* SrMo2O4(VO4)2 in P21/c, no. 14: ML-DFT (r2SCAN) reflectance below the gap 0.114
* BaGaGeH in P3m1: ML-hybrid DFT (HSE06) reflectance below the gap 0.333
* Ga4Sn3O12 in P-4n2, no. 118: ML-DFT (r2SCAN) reflectance below the gap 0.110
* IrAs2 in P21/c: ML-DFT (r2SCAN) reflectance below the gap 0.382
* CoMn2SiO4 in Cm, no. 8: ML-r2SCAN+U and HSE06 reflectance below the gap 0.142
* U3Ni3Sb4 in I-43d, no. 220: ML-DFT (r2SCAN) reflectance below the gap 0.472
* BiGaCr2Se6 in P21/m, no. 11: ML-hybrid DFT (HSE06) reflectance below the gap 0.265
* At2Cl in C2, no. 5: ML-hybrid DFT (HSE06) reflectance below the gap 0.190